# Surrogate-model predictions for real and hypothetical materials (not calculations)

Compound	Space group	System	Functional	Site-exchange energy for two neighboring atoms [eV]
monoclinic gallium niobate (GaNbO$_4$)	C2/m	single Ga ↔ Nb site swap, charge: 0	ML-r²SCAN	1.53
orthorhombic Au$_2$Sn$_3$Y$_2$	Cmcm	single Au ↔ Y site swap, charge: 0	ML-r²SCAN	1.87
orthorhombic O$_4$Rh$_2$Tl	Pnma	single Rh ↔ Tl site swap, charge: 0	ML-r²SCAN	2.65
orthorhombic P$_4$PtSr$_3$	Immm	single Pt ↔ P site swap, charge: 0	ML-r²SCAN	1.52
hexagonal Rh$_2$Si$_5$	P6$_3$/mmc	single Si ↔ Rh site swap, charge: 0	ML-r²SCAN	1.63
monoclinic O$_7$Si$_2$SrTi	C2	single Sr ↔ Ti site swap, charge: 0	ML-r²SCAN	3.77
rhombohedral barium orthosilicate (Ba$_2$SiO$_4$)	R$\bar{3}$	single Si ↔ Ba site swap, charge: 0	ML-r²SCAN	6.95
rhombohedral Ag$_4$Sb$_2$Sr	R$\bar{3}$m	single Ag ↔ Sb site swap, charge: 0	ML-r²SCAN	1.57
Pb2HfTiO6	P4mm	Ti and Hf on each other's sites, charge: 0	ML-r²SCAN	0.07
Sc2BiAsO4	P4/nmm	Bi and Sc on each other's sites, charge: 0	ML-r2SCAN+U	2.13
tetragonal Se$_6$SmTl$_9$	I4/m	single Sm ↔ Tl site swap, charge: 0	ML-r2SCAN+rVV10	0.66
triclinic As$_2$GaKO$_7$	P$\bar{1}$	single K ↔ Ga site swap, charge: 0	ML-r²SCAN	4.73